Pd3IrPtSiIn3 in P-6 by ML-r2SCAN meta-GGA -> lowest bare plasma energy over all polarisations 3.99 eV